Estimates, from a fitted model

For each compound: ML-estimated energy gap [eV]; ML-estimated formation enthalpy [eV/atom]; ML-estimated bulk modulus K [GPa]
Ag3GeSb3Se8: 1.06 -0.24 34.0
PbNb2Te2O11 [Cm]: 3.05 -1.9 73
AgGa0.5Y0.5Al4Se8: 2.53 -1.0 40.8
AgBrO4Pb4: 2.61 -1.0 25.9
ZnAg2GeTe4: 0.80 -0.21 42.5
Na0.7Li0.3NdGeO4: 5.18 -2.8 100
S0.75Se0.25: 2.26 0.00 10.5
tetragonal BrGdO4Y2 [P4/mmm, No. 123]: 4.97 -3.6 89